Machine-learning estimates, not calculations

| Compound | Symmetry | Case | Theory | Result |
|---|---|---|---|---|
| cubic Sc2O3 | Ia-3 | O monovacancy as a nearest neighbour of the Cd_Sc substitutional defect | estimated HSE06 | stabilization energy of the pair in Cd_Sc(-1) + v_O(+1) → Cd_Sc–v_O(0) 0.77 eV |
| wurtzite GaN | - | nearest-neighbour pair of one Ta atom in place of a host Ga atom and Be occupying one Ga site | ML-HSE06 | binding energy (positive if they attract) (Fermi level at mid-gap) 1.09 eV |
| CuAu-type InGaAs2 | - | Ge on the In site paired with Sc substituting for In, an ordered alloy | ML-predicted HSE06 | binding energy (positive if they attract) (Ge_In(+1) + Sc_In(0) → Ge_In–Sc_In(+1)) -0.03 eV |
| h-BN | - | P on the N sublattice as a nearest neighbour of Mo at a site normally held by B | ML-predicted HSE06 | binding energy of the neutral pair 1.42 eV |
| 2H-MoS2 | P63/mmc | Be on the Mo site paired with Mo substituting for S | estimated HSE06 | fixed-charge binding energy (q = 0) 2 eV |
| rutile SnO2 | - | complex of Ba replacing a Sn atom and a C atom occupying an O site | ML-estimated HSE06 | binding energy (positive if they attract) (between neutral defects) 5.71 eV |
| diamond cubic Si | - | Pt on Si's site next to interstitial Cu | ML-estimated HSE06 | binding energy, neutral complex from neutral partners 1.04 eV |
| cubic In2O3 | - | interstitial Ni and a single In vacancy side by side | ML-predicted HSE06 | binding energy with pair and constituents neutral 3.74 eV |